Task: estimate the ML-r2SCAN with HSE06 band edges result for a molybdenum dopant on a vanadium site (Mo_V) in monoclinic BaV₂IrO₈ (space group P2₁/c) (remark: further charges may be stable).
Answer: trap level Et − Ev (−/0) 2.09 eV

Task: estimate the ML-r2SCAN with HSE06 band edges result for a nitrogen dopant on an oxygen site (NO) in orthorhombic Y₂Mo₃O₁₂ (space group Pba2) (remark: further charges may be stable).
Answer: trap level Et − Ev (−/0) 2.36 eV

Task: estimate the ML-DFT-HSE06 result for a missing aluminum atom (VAl) in monoclinic Ba₂Al₂Te₅ (space group Pc) (remark: further charges may be stable).
Answer: trap level Et − Ev (−/0) 0.69 eV

Task: estimate the ML-r2SCAN with HSE06 band edges result for a missing hafnium atom (VHf) in orthorhombic HfO₂ (space group Pbca) (remark: further charges may be stable).
Answer: trap level Et − Ev (−/0) 1.50 eV

Task: estimate the ML-r2SCAN with HSE06 band edges result for an iron dopant on a gallium site (FeGa) in monoclinic Ga₂Te₃ (space group Cc) (remark: further charges may be stable).
Answer: trap level Et − Ev (−/0) 0.43 eV

Q: What does ML-DFT-HSE06 give for Ge on Au's site in RaAgAuGeS4 (space group C2) (remark: further charges may be stable)?
A: The trap level Et − Ev (−/0) is 0.95 eV.

Q: What does ML-r2SCAN with HSE06 band edges give for a strontium antisite on the scandium site (SrSc) in orthorhombic SrScAlO₄ (space group F222) (remark: further charges may be stable)?
A: The trap level Et − Ev (−/0) is 1.31 eV.

Task: estimate the ML-DFT-HSE06 result for a potassium dopant on a barium site (KBa) in tetragonal BaMo₄O₈(PO₄)₂ (space group I4̄2m) (remark: further charges may be stable).
Answer: trap level Et − Ev (−/0) 1.06 eV

Q: What does ML-DFT-HSE06 give for a magnesium dopant on a dysprosium site (MgDy) in monoclinic Dy(ClO₃)₃ (space group P2₁/c) (remark: further charges may be stable; 4f levels left out)?
A: The trap level Et − Ev (−/0) is 1.08 eV.

Q: What does ML-r2SCAN with HSE06 band edges give for a carbon dopant on an arsenic site (CAs) in tetragonal BaMgAsF (space group P4/nmm) (remark: further charges may be stable)?
A: The trap level Et − Ev (−/0) is 1.20 eV.

Task: estimate the ML-r2SCAN+rVV10 with HSE06 band edges result for a hydrogen interstitial defect (Hᵢ) in monoclinic Sr₂GeAs₂ (space group P2₁/c) (remark: further charges may be stable).
Answer: trap level Et − Ev (−/0) 0.50 eV

Q: What does ML-DFT-HSE06 give for a lithium dopant on a zinc site (LiZn) in tetragonal ZnGa₂GeN₄ (space group I4̄2m) (remark: further charges may be stable)?
A: The trap level Et − Ev (−/0) is 0.38 eV.